{"compound": "amorphous As43Te53Se4", "method": "ML-HSE06", "remark": "a learned potential made the glass", "estimated energy gap excluding band tails [eV]": 1.36}